Compound & Space group & Case & Theory & Remark & Result \\
\hline
Zn₀.₃₁₂₅Hg₀.₆₈₇₅S/Ge heterojunction on In₀.₂₅Al₀.₇₅As(001) & - & - & ML-HSE06 with spin–orbit coupling & this method failed a lab check & valence band discontinuity ΔE_v (positive if higher in Hg₀.₆₈₇₅Zn₀.₃₁₂₅S) -1.2 eV \\
SnHfSrS₅ & P2₁/c & (100) face, from the bulk band edges & ML-HSE06 & - & VBM depth below vacuum 6.3 eV \\
UTe₁₅O₄₈ & R3̄ & - & ML-r2SCAN & - & estimated energy band gap 1.7 eV \\
Sc₃MgTe₄ & Pm3̄m & - & ML-r²SCAN+rVV10 & - & E_f -1.2 eV per atom \\
C₁₂H₉Br₂IMo₂Zn & P1̄ & - & ML-r²SCAN+rVV10 & - & hole mass 9 m_0 \\
Pd₃Ti₅ & I4/mcm & (310) face & ML-r²SCAN+rVV10 & - & work function φ 4.0 eV \\
Ta₂EuS₆ & Pbcn & - & ML-r²SCAN+rVV10 & - & average linear thermal expansion coefficient at 300 K 11 ×10⁻⁶ K⁻¹ \\
SnAuRbS₃ & C2/m & - & ML-r²SCAN+rVV10 & - & electron band mass 0.5 m_0 \\